Estimates for ideal, clean interfaces

## CaH2(100) (Pnma)/BeF2(10-10) (P3121)
ML-r2SCAN+rVV10 results
work of separation: 0.9 J/m²

## Sc(0001)/LiTaO3(10−10) stack
ML-r2SCAN+rVV10 results
remark: this method failed a lab check: a work of adhesion's change between two substrates
work of separation: 2.3 J/m²

## SrCaGe(100) (Pnma)/BaMg2Bi2(10-11) (P-3m1)
ML-r2SCAN+rVV10 results
work of separation: 0.8 J/m²

## Ce(001)/B-ended AlB2(0001) stack
ML-r2SCAN+rVV10 results
remark: this method has passed no lab check, and failed one on pairs that react
work of separation: 3.9 J/m²

## I41/amd MoB(001) on I4/mcm TiSb2(101)
ML-r2SCAN+rVV10 results
work of separation: 2.4 J/m²

## Cc Cu2SnS3(010) on Fm-3m NdN(100)
ML-r2SCAN+rVV10 results
work of separation: 1.4 J/m²

## Os(0001)/Si-ended Mo3Si(110) stack
ML-r2SCAN+rVV10 results
remark: this method has passed no lab check, and failed one on pairs that react
work of separation: 5.1 J/m²

## Fm-3m Au(110) on Pnma ScAlO3(001)
ML-r2SCAN+rVV10 results
remark: this method failed a lab check: work of separation
work of separation: 1 J/m²

## PrH2(110) (Fm-3m)/Hf5Al3N(10-10) (P63/mcm)
ML-r2SCAN+rVV10 results
work of separation: 1.8 J/m²

## CdSe(110) (F-43m)/ZnSnSb2(100) (I-42d)
ML-r2SCAN+rVV10 results
work of separation: 0.5 J/m²

## YIr2(111) (Fd-3m)/Gd2BiO2(001) (I4/mmm)
ML-r2SCAN+rVV10 results
work of separation: 2.9 J/m²

## YScO3(110) (Pnma)/BaNiO3(10-10) (P63/mmc)
ML-r2SCAN+rVV10 results
work of separation: 1.3 J/m²

## ErAs(100) (Fm-3m)/Zr3Te(110) (I-4)
ML-r2SCAN+rVV10 results
work of separation: 2.3 J/m²

## Ag(111) (Fm-3m)/TiGa3(101) (I4/mmm)
ML-r2SCAN+rVV10 results
work of separation: 2.2 J/m²

## YNbO4(22-1) (C2/c)/Ag3AsS4(010) (Pmn21)
ML-r2SCAN+rVV10 results
work of separation: 0.7 J/m²

## Ag3Sn(001) (Pmmn)/LiTaO3(11-20) (R3c)
ML-r2SCAN+rVV10 results
remark: this method failed a lab check: work of separation
work of separation: 0.6 J/m²

## Ti(0001) (P63/mmc)/Zr5Te4(110) (I4/m)
ML-r2SCAN+rVV10 results
work of separation: 2.3 J/m²

## P-62m TaN(10-10) on P6222 TaGe2(10-10)
ML-r2SCAN+rVV10 results
work of separation: 4 J/m²

## Fm-3m Rh(100) on R-3m RbHoS2(10-14)
ML-r2SCAN+rVV10 results
remark: this method failed a lab check: work of separation
work of separation: 1.7 J/m²

## CeO2(111) (Fm-3m)/Sc2O3(110) (Ia-3)
ML-r2SCAN+rVV10 results
work of separation: 1.1 J/m²

## Zr(0001) (P63/mmc)/AlPO4(0001) (P3121)
ML-r2SCAN+rVV10 results
remark: this method failed a lab check: work of separation
work of separation: 2.3 J/m²

## Co(0001)/NaF(110) stack
ML-r2SCAN+rVV10 results
remark: this method failed a lab check: a work of adhesion's change between two substrates
work of separation: 0.5 J/m²

## NdMg2(111) (Fd-3m)/In(001) (I4/mmm)
ML-r2SCAN+rVV10 results
work of separation: 1.9 J/m²

## P21212 Pd7Se4(100) on Pca21 ZrO2(100)
ML-r2SCAN+rVV10 results
remark: this method failed a lab check: work of separation
work of separation: 1.1 J/m²

## Ta2B(211) (I4/mcm)/Ta2Ni(110) (I4/mcm)
ML-r2SCAN+rVV10 results
work of separation: 5.4 J/m²

## Bi2Ir2O7(100) (Fd-3m)/NbC(100) (Fm-3m)
ML-r2SCAN+rVV10 results
work of separation: 1.8 J/m²

## YCu5(10-10) (P6/mmm)/TiN(100) (Fm-3m)
ML-r2SCAN+rVV10 results
work of separation: 1.6 J/m²

## CaZrO3(100) (Pnma)/Ge(110) (Fd-3m)
ML-r2SCAN+rVV10 results
work of separation: 1.4 J/m²

## Fm-3m Co2MnGa(110) on Fd-3m MgAl2O4(110)
ML-r2SCAN+rVV10 results
remark: this method failed a lab check: work of separation
work of separation: 1.6 J/m²

## RuO2(110) (P42/mnm)/MoGe2(100) (Pnma)
ML-r2SCAN+rVV10 results
work of separation: 2 J/m²

## GaO2H(100) (Pnma)/SnTe(111) (Fm-3m)
ML-r2SCAN+rVV10 results
work of separation: 0.2 J/m²

## Fe(110) (Im-3m)/W(100) (Pm-3n)
ML-r2SCAN+rVV10 results
work of separation: 5.4 J/m²